Estimates for ideal, clean interfaces

According to estimated r2SCAN+rVV10, Fm-3m Ag(111) on P42/mnm GeO2(101) (remark: this method failed a lab check: work of separation) has a work of separation of 1 J/m².

According to estimated r2SCAN+rVV10, Ti₆Ge₅ (010) on a Rb₂Se₃ (010) substrate (remark: this method failed a lab check: work of separation) has a work of separation of 1.4 J/m².

According to estimated r2SCAN+rVV10, Nb₃Sn (110) on a ZrSiSe (001) substrate has a work of separation of 1.9 J/m².

According to estimated r2SCAN+rVV10, Ti₂GaC (0001) on a CoPt (001) substrate has a work of separation of 5.5 J/m².

At the estimated r2SCAN+rVV10 level, Pnma Ca3AsN(100) on Fm-3m RbCl(110) shows a work of separation of 0.6 J/m².

At the estimated r2SCAN+rVV10 level, CuAu₃ (100) on a MgAu (111) substrate shows a work of separation of 2.7 J/m².

At the estimated r2SCAN+rVV10 level, Ac (100) on a SrSe (100) substrate (remark: this method failed a lab check: work of separation) shows a work of separation of 0.7 J/m².

At the estimated r2SCAN+rVV10 level, MoSi₂ (101) on a CuInTe₂ (110) substrate (remark: this method failed a lab check: work of separation) shows a work of separation of 1.4 J/m².

At the estimated r2SCAN+rVV10 level, Sr₃SnO (100) on a Hf₅Te₄ (100) substrate shows a work of separation of 0.7 J/m².

According to estimated r2SCAN+rVV10, RuAl (100) on a HfTe₃ (001) substrate has a work of separation of 3.1 J/m².

At the estimated r2SCAN+rVV10 level, SrSn (111) on a TaB (010) substrate shows a work of separation of 3.1 J/m².

At the estimated r2SCAN+rVV10 level, Fm-3m TaN(100) on I4/mcm CsN3(112) (remark: this method failed a lab check: work of separation) shows a work of separation of 0.9 J/m².